Surrogate-model predictions

surrogate r²SCAN gives diffusion of Co-site Bi via Co vacancies in fluorite-type CoSi2 (space group No. 225) a migration barrier of 3.04 eV.